Compound, Symmetry, Theory, Result
K3Ni2TaO6, R3m, ML-hybrid DFT (HSE06), ε∞ 3.6
Fr3PO4, P6_3, ML-hybrid DFT (HSE06), ε∞ 2.7
CsGaF4, P4/mmm, ML-DFT (r2SCAN), ε∞ 2.2
magnesium ferrite, P4_122, ML-r2SCAN and HSE06, ε∞ 4.5
rubidium yttrium oxide RbYO2, R-3m, ML-DFT (r2SCAN), ε∞ 3.4
RaSrGe4O6, P21/c, ML-DFT (r2SCAN), ε∞ 4.4
Ca2GeSiN4, I-4, ML-DFT (r2SCAN), ε∞ 4.8
Zn4(P2S6)3, C2/m, ML-DFT (r2SCAN), ε∞ 4.8
Pr3Mg2H3Se4S, Fmm2, ML-hybrid DFT (HSE06), ε∞ 6.7
NH4(HF)4F, I4_1/a, ML-DFT (r2SCAN), ε∞ 1.9
LiY7Ni7TiF40, P1, ML-r2SCAN+U and HSE06, ε∞ 2.2
ZnMo3PdRuO13, I-4, ML-r2SCAN and HSE06, ε∞ 5.2
KTa7Al2O21, P-3m1, ML-r2SCANh, ε∞ 3.8
Ba3ZnRhO6, P-6c2, ML-hybrid DFT (HSE06), ε∞ 4.7
cesium manganese iridium fluoride Cs12MnIr3F28, Immm, ML-DFT (r2SCAN), high-frequency dielectric constant ε∞ (r2SCAN) 2.5
rubidium osmium oxide Rb4OsO4, C2/m, ML-r2SCAN and HSE06, ε∞ 3.1
C8H8ClIO, P2_1/c, ML-DFT (r2SCAN), ε∞ 3.0
Na2Zn2Al(PO4)3, Iba2, ML-DFT (r2SCAN), ε∞ 2.7
calcium pyroarsenate, C2/m, ML-DFT (r2SCAN), high-frequency dielectric constant ε∞ (r2SCAN) 2.9
barium aluminum telluride Ba3Al2Te6, R-3m, ML-DFT (r2SCAN), high-frequency dielectric constant ε∞ (r2SCAN) 5.9
NaLiCd2Al2F12, P312, ML-hybrid DFT (HSE06), ε∞ 2.1
Li2MgTa2Nb2O8, P2/m, ML-DFT (r2SCAN), high-frequency dielectric constant ε∞ (r2SCAN) 7.6
cesium cerium bromide CsCe2Br7, P2_1, ML-r2SCAN+U+rVV10 and HSE06, ε∞ 3.1
Zr2OSe3, R-3m, ML-DFT (r2SCAN), ε∞ 9
potassium thallium scandium fluoride K2TlScF6, P-4, ML-DFT (r2SCAN), high-frequency dielectric constant ε∞ (r2SCAN) 2.4
Ge2IrO6, C2/c, ML-DFT (r2SCAN), ε∞ 5.0
cesium selenite, P-3m1, "ML-HSE06, on the structure from r2SCAN+rVV10", ion-clamped dielectric constant from the HSE06 hybrid functional 2.7
Co(ZrH4N2O)2(OZrN)2, P-1, ML-hybrid DFT (HSE06), ε∞ 4.1
Na3Cr(PO4)2, C2/m, ML-DFT (r2SCAN), high-frequency dielectric constant ε∞ (r2SCAN) 2.9
radium titanium sulfide RaTi5S11, P2_1/c, ML-DFT (r2SCAN), ε∞ 11
Na2LiNpO4, P2/m, ML-DFT (r2SCAN), ε∞ 3.7
Ca12Al8Cu8TeS7O20, P-1, ML-DFT (r2SCAN), ε∞ 4.7